# ML estimates

## Fe49Ni39Zr12 amorphous alloy
ML-DFT (r2SCAN) results
remark: a learned potential made the glass
per-atom formation energy: 0.0 eV per atom

## Os (Im-3m), dilute Al solute
ML-DFT (r2SCAN) results
dissolution energy from the elemental solute: -0.6 eV

## barium zinc pyrophosphate (BaZnP2O7) (P-1, triclinic)
ML-hybrid DFT (HSE06) results
ion-clamped dielectric constant: 2.8

## Mg3Te2S (Imm2, orthorhombic), neutral S vacancy (V_S), S-rich
ML-r2SCAN+rVV10 results
defect formation enthalpy ΔHf: 4.7 eV

## calcium pyroarsenate (Ca2As2O7) (C2/m, monoclinic), (010) facet, from the bulk band edges
ML-DFT (r2SCAN) results
VBM depth below vacuum: 6.2 eV

## a-Mg0.77Si0.23O0.667N0.375
an ML model of a learned potential results
mass per unit volume: 2.9 g cm⁻³

## amorphous Al72Nb14Pb10Si4 oxide
ML-r2SCAN+rVV10 results
remark: a learned potential made the glass
density (d): 4.1 g cm⁻³

## K2Li4SbAs (Pmm2, orthorhombic)
ML-hybrid DFT (HSE06) results
predicted energy band gap: 1.3 eV

## Ni3Se2(10-11) with a Ti2O(0001) overlayer
ML-r2SCAN+rVV10 results
remark: this method failed a lab check
ideal work of separation (W_sep): 3.4 J m⁻²

## intermetallic CrMnGaNi (P-3m1, trigonal)
ML-DFT (r2SCAN) results
plasma energy: 3.4 eV

## SrLaAsSe (R3m, rhombohedral), As on the Se site (As_Se), in the growth that favours it most
ML-r2SCAN+rVV10 with HSE06 band edges results
remark: further charges may be stable
defect formation energy with EF halfway between the VBM and CBM: 0.0 eV

## intermetallic Y3Zr2TiRe12 (Immm, orthorhombic)
ML-DFT (r2SCAN) results
bulk modulus B0: 234 GPa

## KF (Fm-3m)
ML-r2SCAN0 results
remark: without LO-TO splitting
highest phonon wavenumber at q = 0 (without LO–TO splitting): 188 cm-1

## TiSb on top of AlN(0001)
ML-r2SCAN with HSE06 band edges results
remark: this method failed a lab check
n-SBH: 2.1 eV

## Sc(0001) on Ta2C(01−12) (anti-CdI2 structure)
ML-r2SCAN+rVV10 results
remark: this method failed a lab check
separation work: 3.7 J m⁻²

## hafnium manganese oxide HfMnO4 (P-1, triclinic), (-111) facet, from the bulk band edges
ML-hybrid DFT (HSE06) results
VBM depth below vacuum: 8.1 eV